ordered BeTe₀.₈Se₀.₂ in No. 119; ML-r2SCAN+rVV10; enthalpy of formation: -0.54 eV atom⁻¹
LiSr₄LaMg₂S₈ in No. 12; ML-DFT-r2SCAN; enthalpy of formation: -2.13 eV atom⁻¹
Ba₇Mg₂Sc₅In₇ in No. 221; ML-DFT-r2SCAN; enthalpy of formation: -0.35 eV atom⁻¹
UZnS in No. 62; ML-DFT-r2SCAN; enthalpy of formation: -1.09 eV atom⁻¹